ML-HSE gives monoclinic ordered Sr$_{0.25}$Ba$_{0.75}$ReO$_{3}$ (#6) an electronic permittivity of 6.20.